Machine-learning estimates, not calculations

4H-SiC in P63mc, No. 186, Hf at the Si position next to a C monovacancy; ML-hybrid DFT (HSE06); association energy for Fermi level at the valence band maximum (energy cost of separating the pair) 1.1 eV
Si, substitutional B next to a Li interstitial; surrogate hybrid DFT (HSE06); association energy for Fermi level at the valence band maximum (energy cost of separating the pair) 0.34 eV